Estimates, from a fitted model

Columns: ML-estimated formation energy [eV/at.]; ML-estimated thermal conductivity κ [W/(m K)]
KGeC2O4F: -1.70 1.74
YF2.03H0.87: -3.28 4.09
FeCaSiO4F (C2/c, monoclinic): -2.94 4.72
TaSe: -0.67 11.0
GdCo0.9Ni0.1O2.968: -2.58 4.57
LaAl0.19Ni4.81: -0.28 29.7
RuZrO4: -2.44 6.7
Rb3SO3N: -1.59 0.72